Machine-learning estimates for known or invented materials (not calculations)

We ran ML-r²SCAN with HSE06 band edges on TiIr on InGaP2(001) (remark: this method failed a lab check) and found that its barrier height ΦBn is 0.66 eV. When amorphous Si–Al–O–N (33.5 at.% Si, 1.8 at.% Al, 55 at.% O and 9.7 at.% N) is calculated with ML-r2SCAN meta-GGA (remark: a learned potential made the glass), the estimated Eg (with band tails) is 4.18 eV. When Y4ZrN5 [P63/mmc] is calculated with ML-r2SCAN meta-GGA, the shear modulus G is 128 GPa. When a zinc monovacancy in ZnGeSb2 [I-42d] (Δμ at the growth limit of lowest defect ΔHf) is calculated with ML-r²SCAN+rVV10 with HSE06 band edges (remark: further charges may be stable), the defect formation energy E^f for a mid-gap Fermi level is 0.79 eV.